A fitted model's guesses for possibly hypothetical materials (not first-principles results).

We ran ML-r2SCAN+rVV10 with HSE06 band edges on the rhombohedral RbPrSe2 (10-14)/pyrochlore Ca2Nb2O7 (110) heterojunction, fit 2 (remark: 4f levels left out) and found that its valence band offset Ev(RbPrSe2) − Ev(Ca2Nb2O7) is 1.35 eV.

When Fddd Sc2Te3(001) on Pm-3m BaSnO3(110), fit 2 is calculated with ML-r2SCAN+rVV10 with HSE06 band edges, the valence band offset Ev(Sc2Te3) − Ev(BaSnO3) is 3.17 eV.

We ran ML-r2SCAN+rVV10 with HSE06 band edges on the orthorhombic Si2N2O (110)/cubic BP (110) heterojunction and found that its valence band offset Ev(Si2N2O) − Ev(BP) is -2.09 eV.

When the SiO2 (101) [P41212]/half-Heusler LiAlSi (100) heterojunction is calculated with ML-r2SCAN+rVV10 with HSE06 band edges, the valence band offset Ev(SiO2) − Ev(LiAlSi) is -4.86 eV.